{"formula": "LiInS2", "sg": "I-42d", "case": "(110) slab", "xc": "ML-r²SCAN+rVV10", "ionization potential [eV]": 6.48}
{"formula": "Er2Pt/AlGaN2(000-1) interface", "xc": "ML-r²SCAN with HSE06 band edges", "remark": "this method failed a lab check; 4f levels left out", "electron barrier [eV]": 1.65}
{"formula": "Cs6Hf2ZrIn4Sb2Se12", "sg": "C222", "xc": "ML-r²SCAN+rVV10", "mean lattice thermal conductivity with one isotope of each element at 300 K by the Boltzmann equation in r2SCAN [W/(m K)]": 0.55}
{"formula": "PtTe2 monolayer/NbN(100) interface", "xc": "ML-r²SCAN+rVV10", "unrelaxed work of separation [J/m²]": 1.33}
{"formula": "Al2Fe2Bi2O9", "sg": "P-1", "xc": "ML-r²SCAN, averaged at 300 K, over all directions", "mean hole mass [mₑ]": 4.6}
{"formula": "ScRh6Ge4", "sg": "P-6m2", "xc": "ML-r2SCAN", "estimated band gap [eV]": 0.00}
{"formula": "CeCr2IO8", "sg": "Cmmm", "xc": "ML-r2SCAN", "estimated band gap [eV]": 0.04}
{"formula": "YAl2Pd9", "sg": "R-3m", "xc": "ML-r2SCAN", "energy of formation [eV per atom]": -0.60}
{"formula": "TaNi2Ga on c-BN(001)", "xc": "ML-r²SCAN with HSE06 band edges", "remark": "this method failed a lab check", "electron barrier [eV]": 3.07}
{"formula": "glassy 27.4Al2O3-48.4MgO-24.2SiO2 (mol%)", "xc": "ML-r²SCAN with HSE06's shift", "remark": "a learned potential made the glass; this method failed a lab check", "estimated Tauc gap [eV]": 5.37}
{"formula": "W(110) coating on tugarinovite-structured MoO2(010)", "xc": "ML-r²SCAN+rVV10", "remark": "this method failed a lab check", "work of separation [J/m²]": 3.19}
{"formula": "GaSb(110) (F-43m)/In2O3(100) (Ia-3) junction", "xc": "ML-r²SCAN+rVV10 with HSE06 band edges", "valence offset (film less substrate) [eV]": 2.90}
{"formula": "VH2(111) (Fm-3m) on top of Si(100) (Fd-3m)", "xc": "ML-r²SCAN+rVV10", "remark": "this method failed a lab check", "work of separation [J/m²]": 1.75}
{"formula": "Y6Ge2TeSe3", "sg": "C2/m", "case": "(001) surface", "xc": "ML-r²SCAN+rVV10", "work function [eV]": 3.69}
{"formula": "ZrS3 monolayer/AuAl2(111) interface", "xc": "ML-r²SCAN+rVV10 with HSE06 band edges", "remark": "this method failed a lab check", "electron barrier [eV]": 0.18}
{"formula": "Ag2VO3F", "sg": "P21/c", "xc": "ML-HSE06", "estimated band gap [eV]": 2.88}
{"formula": "CuGe(PO4)2", "sg": "C2/m", "case": "nickel replacing copper", "xc": "ML-r²SCAN with HSE06 band edges", "remark": "further charges may be stable", "transition level above valence band (+1/0) [eV]": 1.50}
{"formula": "Cu3Cd2Si", "sg": "P4132", "case": "Si and Cu on each other's sites, charge: 0", "xc": "ML-r2SCAN", "energy to exchange two nearby atoms [eV]": 1.07}
{"formula": "Be2Si2As3P", "sg": "C2", "case": "Al on Si's site", "xc": "ML-HSE06", "remark": "further charges may be stable", "transition level above valence band (0/-1) [eV]": 0.05}
{"formula": "NaPt6Mg", "sg": "Fm-3m", "xc": "ML-r2SCAN", "resistivity at 300 K [μΩ cm]": 16.0}
{"formula": "WSe2", "sg": "R3m", "case": "Hf on Se's site", "xc": "ML-r²SCAN+rVV10 with HSE06 band edges", "remark": "further charges may be stable", "transition level above valence band (0/-1) [eV]": 0.79}
{"formula": "B3Te6Au3F2", "sg": "Pnma", "xc": "ML-HSE06", "electronic permittivity": 8.2}
{"formula": "Ce4GaSi", "sg": "I4/mcm", "case": "(100) surface", "xc": "ML-r2SCAN", "surface energy [J/m²]": 1.05}
{"formula": "LiAlC", "sg": "P63mc", "xc": "ML-r2SCAN", "hole mass [m_e]": 0.91}